Rough figures, taken from calculations and perturbed at random.

With approximate DFT (r2SCAN), the partition energy in AlAs relative to GaAs for C in place of As at the interface of AlAs on GaAs(001) (1.56×10¹⁴ per cm²) is -0.26 eV.
In approximate DFT (r2SCAN), the partition energy in Al0.25Ga0.75As relative to GaAs associated with the Al0.25Ga0.75As/GaAs(001) heterostructure with an interfacial As atom replaced by Sb (1.56×10¹⁴ per cm²) is 0.12 eV.
Entry for the Ge/Si(001) heterostructure with an interfacial Ge or Si atom replaced by Al (1.69×10¹⁴ per cm²): approximate DFT (r2SCAN) E(impurity in Ge) − E(impurity in Si) = -0.7 eV.
According to approximate DFT (r2SCAN), the impurity energy in bulk Si0.5Ge0.5 relative to bulk germanium for Cu (interstitial) at the boundary between the Si0.5Ge0.5 layer and the underlying Ge(001) (1.55×10¹⁴ per cm²) (remark: another sort of site lies lower; the alloy is an ordered stand-in) equals about -0.4 eV.
This section concerns Tl incorporated on Ge or Si sites at the boundary between the Si0.5Ge0.5 layer and the underlying Si(110) (1.19×10¹⁴ per cm²) (remark: the alloy is an ordered stand-in), whose impurity energy in bulk Si0.5Ge0.5 relative to bulk silicon in approximate hybrid DFT (HSE06) is about -0.3 eV.
The approximate hybrid DFT (HSE06) functional places the partition energy in In0.5Al0.5As relative to InP for the fluorine interstitial at the interface between In0.5Al0.5As and the InP(001) substrate (1.43×10¹⁴ per cm²) at -0.6 eV.
